Machine-learning estimates for materials that may not exist:

Compound  Method  Remark  Static dielectric constant
a-Al₃₃.₈Nb₃.₁Ti₁.₅O₆₁.₅  ML-DFT-r2SCAN  a learned potential made the glass  10
amorphous germanium-boron-carbon (79 at.% Ge, 5 at.% B and 16 at.% C, mass density 2.227 g cm⁻³)  ML-DFT-r2SCAN  a learned potential made the glass  21
a-Al₃₅.₁Mg₆.₂O₅₈.₈  ML-DFT-r2SCAN  a learned potential made the glass  9
amorphous Al84Si16 oxide  ML-DFT-r2SCAN  a learned potential made the glass  8
a-Al₁₈.₂Hf₁₄.₅Ti₃.₆O₆₃.₆  ML-DFT-r2SCAN  a learned potential made the glass  14
a-Sn₂₃.₃In₈.₁Al₃.₉O₆₄.₇  ML-DFT-r2SCAN  a learned potential made the glass  14
a-In₁₄.₉Sn₁₀.₆Zn₇.₁Al₆.₇O₆₀.₇  ML-DFT-r2SCAN  a learned potential made the glass  14
a-Al₂₄.₄Ti₆.₁La₄.₂Hf₃.₄O₆₁.₉  ML-DFT-r2SCAN  a learned potential made the glass  14
amorphous Zr35Nb32Al28Cu5 oxide  ML-DFT-r2SCAN  a learned potential made the glass  19
a-Ga₁₂.₁Sn₉.₅Si₇.₃Al₇.₇O₆₃.₄  ML-DFT-r2SCAN  a learned potential made the glass  10
a-In₂₉.₂Si₆.₃Zn₄O₆₀.₅  ML-DFT-r2SCAN  a learned potential made the glass  14
a-Ge₁₆Si₁₅.₇Ca₅.₆O₅₀.₂N₁₂.₅  ML-DFT-r2SCAN  a learned potential made the glass  8
amorphous tin-silicon-selenium (7 at.% Sn, 26 at.% Si and 67 at.% Se)  ML-DFT-r2SCAN  a learned potential made the glass  8
a-Al₂₇.₇K₈Si₆.₃O₅₈.₁  ML-DFT-r2SCAN  a learned potential made the glass  7.0
a-La₂₉.₃Si₉.₅B₄.₃O₃₁.₉N₂₅  ML-DFT-r2SCAN  a learned potential made the glass  23
amorphous boron-phosphorus-carbon-nitrogen (23 at.% B, 6 at.% P, 51 at.% C and 20 at.% N, mass density 2.987 g cm⁻³)  ML-DFT-r2SCAN  a learned potential made the glass  11
a-Ge₂₃.₈Si₆.₅Al₃.₇O₆₆  ML-DFT-r2SCAN  a learned potential made the glass  5.4
amorphous Ge36In12Te52  ML-DFT-r2SCAN  a learned potential made the glass  29
amorphous Ge47Sb4Te23Se26  ML-DFT-r2SCAN  a learned potential made the glass  27
amorphous germanium-arsenic-tellurium-selenium (44 at.% Ge, 21 at.% As, 26 at.% Te and 9 at.% Se)  ML-DFT-r2SCAN  a learned potential made the glass  24
a-Zr₂₈.₁Mg₇.₉O₆₄  ML-DFT-r2SCAN  a learned potential made the glass  22
amorphous strontium-antimony-tellurium-selenium (31 at.% Sr, 24 at.% Sb, 18 at.% Te and 27 at.% Se)  ML-DFT-r2SCAN  a learned potential made the glass  23
amorphous Hf50P40Ca10 oxide  ML-DFT-r2SCAN  a learned potential made the glass  10
amorphous silver-aluminum-tellurium-sulfur (28 at.% Ag, 8 at.% Al, 48 at.% Te and 16 at.% S)  ML-DFT-r2SCAN  a learned potential made the glass  27
amorphous Ti78Ge15Si7 oxide  ML-DFT-r2SCAN  a learned potential made the glass  21
a-La₁₅.₄Hf₁₅.₁Sr₈.₁O₆₁.₄  ML-DFT-r2SCAN  a learned potential made the glass  20
a-Y₃₄.₈Al₅.₂O₆₀  ML-DFT-r2SCAN  a learned potential made the glass  17
a-Zn₂₆.₆Si₁₅.₆O₅₇.₈  ML-DFT-r2SCAN  a learned potential made the glass  9
amorphous Hf83Ti17 oxide  ML-DFT-r2SCAN  a learned potential made the glass  21
amorphous Hf51Si49 oxynitride with 12% N  ML-DFT-r2SCAN  a learned potential made the glass  11
a-Ge₁₅.₄Ga₁₄.₂B₅.₂Zn₂.₆O₆₂.₅  ML-DFT-r2SCAN  a learned potential made the glass  8
a-La₃₈.₆Si₁.₂O₆₀.₂  ML-DFT-r2SCAN  a learned potential made the glass  26